Estimated by a model fitted to DFT

crystal; space group; case; functional; remark; result
monoclinic HfO2; -; interstitial Ni and F substituting for O on neighbouring sites; ML-predicted HSE06; shallow levels aren't counted; 0/-1 charge-state transition energy above the VBM 5.06 eV
2H-WSe2; P63/mmc; I_Se substitutional defect adjacent to substitutional Al on the W site; ML-estimated HSE06; shallow levels aren't counted; thermodynamic charge transition level (0/-1) from the valence band 0.14 eV
wurtzite AlN; -; single Ti atom replacing Al paired with substitutional As on the Al site at nearest-neighbour distance; estimated HSE06; -; fixed-charge binding energy (q = +3) -1.06 eV
rock-salt MgO; -; complex of substitutional F on the O sublattice and a Sb_Mg substitution; ML-predicted HSE06; -; defect-pair binding energy for F_O(+1) + Sb_Mg(-1) → F_O–Sb_Mg(0) 1.24 eV